Neural-network predictions for real and hypothetical materials

compound	theory	interfacial energy [J m-2]
Y3Si5 on an AlGaN2(10-10) substrate	ML-r2SCAN	0.44
VPt3 on an AlN(000-1) substrate	ML-r2SCAN	1.84
VB on a ZnS(001) substrate	ML-r2SCAN	1.99
Co2P on β-Ga2O3(001)	ML-r2SCAN	1.85
GdB2 on AlN(0001)	ML-r2SCAN	1.63
MgCu2 on a Ga2AsP(001) substrate	ML-r2SCAN	0.54
Cr on a Si(111) substrate, with interfacial H	ML-r2SCAN	0.75
MoSi2 on AlGaN2(0001)	ML-r2SCAN	2.17
Ni2In3 on an AlGaAs2(110) substrate	ML-r2SCAN	0.96
Hf5Sn3 on AlAs(001)	ML-r2SCAN	0.44
VB2 on an InAlP2(001) substrate	ML-r2SCAN	1.54
Sm on a GaN(000-1) substrate	ML-r2SCAN	-1.98
ZrRh3 on a Ge(110) substrate	ML-r2SCAN	-0.04
Pt3In on a Si(001) substrate, with interfacial Ge	ML-r2SCAN	-0.89
Ti5Si3 on a N-terminated diamond(001) substrate	ML-r2SCAN	1.85
VAu2 on an AlAs(001) substrate	ML-r2SCAN	0.70
MoN on a c-BN(001) substrate	ML-r2SCAN	-0.91
Hf2Ni on Ge(001)	ML-r2SCAN	0.00
TiRu on a ZnTe(110) substrate	ML-r2SCAN	1.24
TiN on a GaN(000-1) substrate	ML-r2SCAN	1.13
Er2Pt on Ge(111)	ML-r2SCAN	-0.51
IrSi on a c-BN(001) substrate	ML-r2SCAN	4.03
ScPt on a Ge(111) substrate	ML-r2SCAN	0.35
Nb3Sn on diamond(111)	ML-r2SCAN	3.08